Estimated by a model fitted to DFT

Compound	Theory	Remark	Work of separation [J/m²]
Ce(111) on Al2O3(0001) (corundum structure)	ML-r2SCAN+rVV10	this method failed a lab check: a work of adhesion's change between two substrates	1.98
I41/amd Sn(101) on P4/mmm MnGa(001)	ML-r2SCAN+rVV10	-	2.5
film of CuSe$_{2}$(010) on InGaO$_{3}$(0001)	ML-r2SCAN+rVV10	this method failed a lab check: work of separation	0.32
film of Lu(10$\bar{1}$0) on Co$_{2}$MnAl(100)	ML-r2SCAN+rVV10	-	3.85
film of Dy(0001) on TiSi$_{2}$(010) (Cmcm)	ML-r2SCAN+rVV10	-	3.48
tungsten carbide-structured TaN(10$\bar{1}$0)–Tl(0001) interface	ML-r2SCAN+rVV10	this method has passed no lab check, and failed one on pairs that react	1.03
film of YH$_{2}$(111) on Rb$_{2}$PtS$_{2}$(011)	ML-r2SCAN+rVV10	this method failed a lab check: work of separation	0.47
film of WSi$_{2}$(101) on HfSi$_{2}$(001)	ML-r2SCAN+rVV10	-	2.87
Ta-terminated tungsten carbide-structured TaN(10$\bar{1}$1)–Y(0001) interface	ML-r2SCAN+rVV10	this method has passed no lab check, and failed one on pairs that react	3.1
P6422 TaSi2(10-10) on Fm-3m PrH2(110)	ML-r2SCAN+rVV10	-	2.3
P6/mmm LaZn5(10-10) on P4/mmm MnIr(110)	ML-r2SCAN+rVV10	-	3.56
film of TaNi$_{3}$(001) on TbZn(110)	ML-r2SCAN+rVV10	-	3.42
film of LaCd(110) on Ir$_{2}$Si(010)	ML-r2SCAN+rVV10	-	3.35
film of Fe(110) on TiSe$_{2}$(0001)	ML-r2SCAN+rVV10	-	1.58
Fm-3m Yb(110) on Cmcm ScGe(010)	ML-r2SCAN+rVV10	-	1.54
film of tetragonal MoO$_{2}$(101) on SrTl(111)	ML-r2SCAN+rVV10	-	1.99
film of WC(10$\bar{1}$1) on hexagonal CdSe(0001)A	ML-r2SCAN+rVV10	this method failed a lab check: work of separation	2.12
film of Ru$_{4}$Si$_{3}$(010) on CoSn(10$\bar{1}$0)	ML-r2SCAN+rVV10	-	3.19
film of TaN(10$\bar{1}$1) (P$\bar{6}$m2) on ScSe(100)	ML-r2SCAN+rVV10	-	2.51
film of RuO$_{2}$(110) on Ga$_{4}$GeO$_{8}$(001)	ML-r2SCAN+rVV10	this method failed a lab check: work of separation	2.39
film of Rh(110) on Co$_{2}$MnSi(211)	ML-r2SCAN+rVV10	-	5.13
film of Na$_{2}$PtO$_{2}$(011) on Cu$_{2}$CdGeS$_{4}$(110)	ML-r2SCAN+rVV10	-	0.64
film of AlSb(110) on Na$_{3}$OCl(100)	ML-r2SCAN+rVV10	-	1.27
film of YB$_{2}$(10$\bar{1}$1) on Er(0001)	ML-r2SCAN+rVV10	-	2.66